Machine-learning estimates, not calculations

With ML-predicted HSE06, we obtain for a complex of substitutional In on the Ga sublattice and a Cu atom at an interstitial site in α-GaN a pair binding energy at total charge +1 of 0.1 eV. With ML-estimated HSE06, we obtain for the Be_i-O_i pair in monoclinic HfO2 a binding energy for Be_i(0) + O_i(-2) → Be_i–O_i(-2) of 0.43 eV. Calculations on S on the O sublattice and interstitial C on neighbouring sites in α-Al2O3 in R-3c with estimated HSE06 yield a fixed-charge binding energy (q = +4) of 1.49 eV. Calculations on Ca on the C site beside substitutional B on the Si sublattice in 4H-SiC in P63mc with ML-predicted HSE06 yield a binding energy (positive if they attract) (B_Si(-1) + Ca_C(+2) → B_Si–Ca_C(+1)) of 2.98 eV. With surrogate HSE06, we obtain for the Nb_Zr substitutional defect in the first coordination shell of Re substituting for Zr in monoclinic ZrO2 in P21/c (remark: shallow levels aren't counted) a -1/-2 charge-state transition energy above the VBM of 4.88 eV. Calculations on the Na_Al-O_i pair in wurtzite AlN in P63mc with ML-HSE06 (remark: shallow levels aren't counted) yield a -2/-4 ionization level above the VBM of 4.08 eV. Calculations on the complex formed by a titanium-for-zinc substitution and the vanadium interstitial in zinc oxide ZnO with surrogate hybrid DFT (HSE06) yield an E_bind for neutral pair from neutral constituents (positive = bound) of -0.33 eV. Calculations on the N_O-P_O pair in α-quartz SiO2 with estimated HSE06 (remark: shallow levels aren't counted) yield a thermodynamic charge transition level (+1/0) from the valence band of 2.89 eV.